Ba7Na4Ir6O23 [P2221] by ML-DFT (r2SCAN) → shear modulus of elasticity 45.8 GPa
Al3CoSi4Pd8 [C2/m] by ML-DFT (r2SCAN) → shear modulus of elasticity 58 GPa